# A fitted model's guesses for materials that may not exist (not first-principles results)

Crystal & Space group & Functional & Hole effective mass mh* [m_e] \\
\hline
monoclinic La₆Ge₃Se₁₀S₅ & Cm & ML-r²SCAN+rVV10 & 1.08 \\
Ba9Sr3Mg4Ge8 & Ibam & ML-DFT (r2SCAN) & 0.69 \\
Sr3La2Ge3O12 & Ia-3d & ML-DFT (r2SCAN) & 4.8 \\
cubic CuSr₇Ti₈O₂₄ & Pm3̄m & ML-DFT (r2SCAN) & 2.55 \\
hexagonal Cd₅(PO₄)₃Br & P6₃/m & ML-DFT (r2SCAN) & 2.23 \\
Ba10TeSe7O2 & Pmm2 & ML-r²SCAN+rVV10 & 1.02 \\
orthorhombic silicon monobromide & Cmc2₁ & ML-r²SCAN+rVV10 & 0.58 \\
triclinic Al₈Te₈IBr₄Cl₃ & P1̄ & ML-r²SCAN+rVV10 & 1.64 \\
orthorhombic K₅AlSiAs₄ & Pnma & ML-r²SCAN+rVV10 & 2.09 \\
CrPt7Se8S7F & P1 & ML-r²SCAN+rVV10 & 1.80 \\
orthorhombic VCr₆Sn₂B₄O₃₀ & Pbcn & ML-r²SCAN+U & 18.9 \\
orthorhombic LiNiPaSe₃ & Cmcm & ML-DFT (r2SCAN) & 2.02 \\
monoclinic C₁₂H₁₁P₃O & P2₁ & ML-r²SCAN+rVV10 & 7.4 \\
monoclinic Y₂SrF₈ & C2/m & ML-DFT (r2SCAN) & 6.0 \\
trigonal Pr₂Gd₂FeCoO₈ & P3₁ & ML-r²SCAN+U & 6.2 \\
orthorhombic GeSmAlS₄ & Cmcm & ML-DFT (r2SCAN) & 0.65 \\
monoclinic CeMnBr₆ & C2 & ML-r²SCAN+rVV10 & 3.24 \\
rhombohedral AgNiRhI₆ & R32 & ML-r²SCAN+U & 1.54 \\
Fr3KSc3CrTe8 & R-3m & ML-r²SCAN+rVV10 & 0.50 \\
LaRhO3(SO3) & P21/c & ML-DFT (r2SCAN) & 6.6 \\
cubic Nb₆Te₅Mo₃Se₁₀ & F4̄3m & ML-r²SCAN+rVV10 & 4.0 \\
C13H17FO3S & P21 & ML-r²SCAN+rVV10 & 11.9 \\
orthorhombic boron trioxide & Pbcn & ML-r²SCAN+U & 2.84 \\
CsIO3 & Pnma & ML-DFT (r2SCAN) & 3.22 \\
rhombohedral Sb₄TeSe₅ & R3m & ML-r²SCAN+rVV10 & 0.304 \\
Mg3Au2Si3O12 & Ia-3d & ML-r²SCAN+U & 4.1 \\
trigonal cesium tellurite & P321 & ML-r²SCAN+rVV10 & 3.8 \\
trigonal SrCa₂As₂ & P3̄m1 & ML-r²SCAN+rVV10 & 1.05 \\
triclinic C₁₅H₈AgBr₄ & P1 & ML-r²SCAN+rVV10 & 3.7 \\
trigonal RbKThBr₆ & P3̄1c & ML-r²SCAN+rVV10 & 14.9 \\
trigonal BaMg₂As₂ & P3̄m1 & ML-r²SCAN+rVV10 & 0.62 \\
orthorhombic KAu₃GeS₄ & Pbca & ML-DFT (r2SCAN) & 1.17 \\